Note: every value here is a machine-learned estimate of the named method's result; none was calculated or measured. Some random noise has been added.

Note on the Ti(0001)/WC-ended W2C(110) (ζ-Fe2N structure) boundary decorated with a sheet density of 1.4e15 H atoms per cm² (remark: not checked against measurements): work of separation (relaxed separated slabs minus the joined interface, per unit area, with the impurity on its preferred side) with estimated r2SCAN is 3.9 J/m2.
Note that the estimated HSE06 defect-defect binding energy for an interstitial Cr atom and Sb on the Si sublattice side by side in 4H-SiC (remark: all defects neutral) is about 0.9 eV.
We consider a defect pair in Ge with substitutional Ta on the Ge site next to substitutional La on the Ge site, for which the estimated HSE06 defect-pair binding energy (all species neutral, positive for attraction) is about 3.0 eV.
This section concerns NiAl(110) on ε-TaN-type TaN(11-20) with Zr impurities at 9.6e14 cm⁻² trapped beneath the film (remark: this method has passed no lab check, and failed one on pairs that react), whose relaxed adhesion energy (work per area to split the interface, minimized over which surface keeps the impurity) in estimated r2SCAN+rVV10 is 3.56 J/m².
When an extra Al atom between lattice sites paired with Hf on the Ge sublattice at nearest-neighbour distance in SiGe, ordered as zinc blende (the real alloy is random) is treated with estimated HSE06, the defect-pair binding energy (all species neutral, positive for attraction) is 3.3 eV.
We report the estimated HSE06 binding energy of the added interstitial for Ge (Fd-3m) containing the W interstitial attached to a vacancy decorated with two C on adjacent substitutional sites (remark: all defects neutral) as 5.3 eV.
For Sb substituting for S as a nearest neighbour of a single Au adatom in monolayer WS2, we find the estimated HSE06 association energy (energy released on pairing, with all species neutral) to be about 0.70 eV.
When the Rh(111)/YF3(010) (β-YF3 structure) interface with C at a coverage of 0.20 ML (remark: this method failed a lab check: a work of adhesion's change between two substrates) is treated with estimated r2SCAN+rVV10, the relaxed work of separation (impurity left on the energetically preferred surface) is 0.4 J/m².
We consider CuAu(101) bonded to TiSi2(111) (C54 structure) with 3.0e14 atoms/cm² of Mg in between (remark: not checked against measurements), for which the estimated r2SCAN interfacial work of separation (both surfaces relaxed, impurity retained by the one that binds it more strongly) is 1.6 J/m2.
Next is Ir(111) bonded to Fe2P-type Pd2Si(11-21) with B at a coverage of 0.62 ML in between (remark: not checked against measurements), where estimated r2SCAN puts the interfacial work of separation (both surfaces relaxed, impurity retained by the one that binds it more strongly) at 2.6 J/m2.
